ML estimates for materials that may not exist (not simulated directly):

## Ta3Sc3Sn2 [Pmm2]
ML-DFT (r2SCAN) results
shear elastic modulus: 43.8 GPa